Estimates for ideal, clean interfaces

| Formula | Method | Work of separation [J/m2] |
|---|---|---|
| F-43m InSb(110) on Ibam Ba2ZnAs2(010) | ML-r2SCAN+rVV10 | 0.5 |